Crystal; Space group; Method; Estimated least direct gap with spin-orbit coupling [eV]
Li2SrTiSe4; I-42m; ML-HSE06 hybrid DFT; 2.43
TlSbI4; C2/m; ML-HSE06 hybrid DFT; 1.78
Ca3La2N4; C2/m; ML-HSE06 hybrid DFT; 0.73
Mg2In2Te5; P-3m1; ML-HSE06 hybrid DFT; 0.82
Mg2AuBiO6; P21/c; ML-HSE06 hybrid DFT; 2.60
Ag2CdSnSe3S; Cm; ML-GW (G0W0 from r2SCAN); 0.78
Ca2AgInTe5; Cmc21; ML-r2SCAN+rVV10; 0.66
Ir3VTe4; P-43m; ML-r2SCAN+rVV10; 0.47
CaLa2Nb2Tl2O10; C2; ML-HSE06 hybrid DFT; 3.75
La2Si2Te3S2; R-3m; ML-r2SCAN+rVV10; 1.09
RbAsSe2; C2/c; ML-r2SCAN+rVV10; 1.74
BV7O19; P6322; ML-HSE06 hybrid DFT; 2.93